Estimates for ideal, clean interfaces

Au (111)/VSi2 (11−21) | ML-predicted r²SCAN+rVV10 (remark: this method has passed no lab check, and failed one on pairs that react) | interfacial work of separation: 2.61 J/m^2
cubic AgBr (100) with a tetragonal YSi2 (001) overlayer | ML-predicted r²SCAN+rVV10 (remark: this method failed a lab check: work of separation) | interfacial work of separation: 1.2 J/m^2
hexagonal Tc (10-10) with a cubic V3Si (100) overlayer | ML-predicted r²SCAN+rVV10 | interfacial work of separation: 4.99 J/m^2
Pd (001)/KTaO3 (110) | ML-predicted r²SCAN+rVV10 (remark: this method failed a lab check: a work of adhesion's change between two substrates) | interfacial work of separation: 1.05 J/m^2
rhombohedral NaScO2 (10-14) with a monoclinic GeS2 (001) overlayer | ML-predicted r²SCAN+rVV10 | interfacial work of separation: 0.36 J/m^2
orthorhombic perovskite NaMgF3 (001) with a cubic GaP (110) overlayer | ML-predicted r²SCAN+rVV10 | interfacial work of separation: 0.81 J/m^2
Ba (110)/ε-TaN-type TaN (10−11) | ML-predicted r²SCAN+rVV10 (remark: this method has passed no lab check, and failed one on pairs that react) | interfacial work of separation: 1.93 J/m^2
tetragonal CdZnTe2 (112) [zincblende (110)] with an orthorhombic YF3 (010) overlayer | ML-predicted r²SCAN+rVV10 | interfacial work of separation: 0.32 J/m^2